Surrogate-model predictions

formula, method, remark, result
Sc (0001) on YF₃ (010), ML-estimated r2SCAN+rVV10, this method failed a lab check: a work of adhesion's change between two substrates, ideal work of separation (W_sep) 1 J/m²
Ba₃As₂O₈ (0001) (R3̄m) on a Na₃As (101̄0) (P6₃/mmc) substrate, ML-estimated r2SCAN+rVV10, -, separation work 0.6 J/m²
PtSi (101) (Pnma) on a Zr₅Al₃C (101̄0) (P6₃/mcm) substrate, ML-estimated r2SCAN+rVV10, -, separation work 3.46 J/m²
NdMg₂ (100) (Fd3̄m) on a HfSiO₄ (110) (I4₁/amd) substrate, ML-estimated r2SCAN+rVV10, this method failed a lab check: work of separation, separation work 1.35 J/m²
Al (110) (Fm3̄m) on a ZrRh₃ (110) (Pm3̄m) substrate, ML-estimated r2SCAN+rVV10, -, separation work 5.99 J/m²
NiSb (101̄0) (P6₃/mmc) on a Ca₃BN₃ (110) (P4/mmm) substrate, ML-estimated r2SCAN+rVV10, this method failed a lab check: work of separation, separation work 1.17 J/m²
6H SiC(10-10) on I4/mmm PbF4(001), ML-estimated r2SCAN+rVV10, -, separation work 3.51 J/m²
PtGeSe (010) (Pca2₁) on an AuI (001) (P4₂/ncm) substrate, ML-estimated r2SCAN+rVV10, -, separation work 0.33 J/m²